A fitted model's guesses for known or invented materials (not calculations).

formula; method; remark; predicted optical gap E_opt from Tauc extrapolation [eV]
amorphous Ti58Sc42 oxide; ML-r²SCAN with HSE06's shift; "a learned potential made the glass; this method failed a lab check"; 4.23
amorphous Nb79La21 oxide; ML-r²SCAN with HSE06's shift; "a learned potential made the glass; this method failed a lab check"; 4.31
amorphous Si69Bi31 oxide; ML-r²SCAN with HSE06's shift; "a learned potential made the glass; this method failed a lab check"; 4.52
amorphous Sn83In12Mo5 oxide; ML-r²SCAN with HSE06's shift; "a learned potential made the glass; this method failed a lab check"; 2.45